Read every value below as a machine-learned estimate of what the stated method would give, not as a calculation or measurement. Some random noise has been added.

For the defect-defect binding energy for the 1NN complex of As substituting for W with the Hf_i defect in bulk 2H-WS2 (remark: all defects neutral), the surrogate HSE06 value is 2.21 eV.
[surrogate HSE06] The defect-pair binding energy (all species neutral, positive for attraction) for As occupying one O site as a nearest neighbour of substitutional F on the O site in Al2O3 (C2/m) is 3.0 eV.
The pairing energy (isolated neutral defects minus neutral pair, positive if bound) for the C_Se substitutional defect as a nearest neighbour of Pt substituting for Mo in monolayer MoSe2, according to surrogate HSE06, is about 0.8 eV.
What does surrogate HSE06 give for the neutral binding energy (referenced to the two isolated neutral defects, positive if pairing is favoured) of GeO2 (P42/mnm) containing the vanadium interstitial and Na at a site normally held by Ge as nearest neighbours? 7.43 eV.
For the defect-pair binding energy (all species neutral, positive for attraction) for P occupying one O site and Au at an interstitial site on neighbouring sites in rutile TiO2, the surrogate HSE06 value is 2.0 eV.
Result for a pair of adjacent defects in zinc-blende AlAs comprising substitutional O on the As site and O at an interstitial site, surrogate HSE06 level, pairing energy (isolated neutral defects minus neutral pair, positive if bound): 3.0 eV.
Going by surrogate HSE06, the binding energy (energy released when two neutral defects form a neutral pair) for the first-neighbour pair formed by the Li-on-Zr substitution and one Zn atom in an interstitial position in Hf0.5Zr0.5O2 in hafnia's polar orthorhombic form, with Hf and Zr in alternate (001) planes should be about 7.4 eV.
Within the surrogate HSE06 approximation, the pairing energy (isolated neutral defects minus neutral pair, positive if bound) for Sb occupying one La site directly beside an interstitial O atom in La2O3 (P-3m1) takes the value 3.3 eV.
The table lists the surrogate HSE06 pair binding energy (neutral charge states, negative if unbound) for a pair of adjacent defects in HfZrO4 comprising interstitial Cu and the Bi_Hf substitutional defect as about 1.2 eV.
